At the ML-DFT (r2SCAN) level, Sr₄Au₉Zn₁₃ [P6̄m2] shows a resistivity times mean free path along worst axis of 25 ×10⁻¹⁶ Ω m².
At the ML-DFT (r2SCAN) level, Sr₃In₄W₂ [Cm] shows a resistivity times mean free path along worst axis of 76 ×10⁻¹⁶ Ω m².